Compound & Space group & Method & Predicted energy band gap [eV] \\
\hline
VAgS$_{2}$ & P$\bar{4}$ & ML-HSE06 & 1.38 \\